Pd5PtSb (P4/mmm)
functional: ML-r2SCAN
shear wave velocity: 2.02 km/s

LuIrAl (Pnma)
functional: ML-r2SCAN
shear wave velocity: 1.89 km/s

In3W2Mg3 (P-62m)
functional: ML-r2SCAN
shear wave velocity: 2.27 km/s

Zr3Ru4Ga (P4/mmm)
functional: ML-r2SCAN
shear wave velocity: 3.11 km/s

Ti3AgSb2IrPt2 (I-42d)
functional: ML-r2SCAN
shear wave velocity: 2.30 km/s

CaAuSb (P-1)
functional: ML-r2SCAN
shear wave velocity: 1.87 km/s

Pt3Ir5Mo (R-3m)
functional: ML-r2SCAN
shear wave velocity: 2.65 km/s

RbSn2(AsO4)3 (R-3c)
functional: ML-r2SCAN
shear wave velocity: 3.17 km/s

SnPb3S8 (P-1)
functional: ML-r2SCAN+rVV10
shear wave velocity: 1.66 km/s

GaIrRuHf (Pmmm)
functional: ML-r2SCAN
shear wave velocity: 2.65 km/s

AuBiSrTe3 (P21/m)
functional: ML-r2SCAN
shear wave velocity: 1.46 km/s

ZrNiF6 (P-1)
functional: ML-r2SCAN+U
shear wave velocity: 2.44 km/s